At the ML-r²SCAN+rVV10 with HSE06 band edges level, P63mc ZnO(11-20) on Pnnm OsAs2(010) shows a barrier height for holes going from ZnO to OsAs₂ of -1.43 eV.

At the ML-r²SCAN level, AlCo₂Mg(010) in Pmmn shows a hydrogen adsorption energy calculated with the r²SCAN functional of -0.75 eV.

According to ML-HSE, O₆SnSr₂V(101̄) in P2₁/c (from the bulk band edges) has an ionisation energy of 6.16 eV.

According to ML-DD-RSH-CAM, an oxygen self-interstitial in lithium gadolinium tetraphosphate in P6₃mc (remark: further charges may be stable) has a (0/−1) acceptor level above the valence band of 5.49 eV.

At the ML-r²SCAN level, amorphous Ge23Se63Te14 (remark: a learned potential made the glass) shows a static dielectric constant ε_0 of 9.8.

According to ML-r²SCAN with HSE06's shift, amorphous Si₃₅Ge₃₄Se₃₁ (remark: a learned potential made the glass; this method failed a lab check) has a predicted Tauc gap energy E_T of 1.01 eV.

At the ML-r²SCAN+rVV10 level, amorphous Si₀.₇₃La₀.₂₇O₁.₂₉N₀.₃₈ (remark: a learned potential made the glass) shows a Young modulus of 93 GPa.

According to ML-r²SCAN+rVV10, Pd(001) bonded to HfC(110) (remark: this method failed a lab check) has an interfacial cleavage energy of 4.62 J/m2.

According to ML-r²SCAN, AgSiV(211) in Ima2 has a specific surface energy of 1.33 J/m2.

At the ML-r²SCAN+D3 level, amorphous Te₅₉As₂₄Si₁₂S₅ (remark: a learned potential made the glass) shows a per-atom formation energy of 0.04 eV/atom.

At the ML-r²SCAN level, AgAuCa₂(001) in Amm2 shows a work function of 2.61 eV.

According to ML-GGA-PBEsol, TeZr₂ in Pnma has a bulk resistivity at room temperature of 93 μΩ-cm.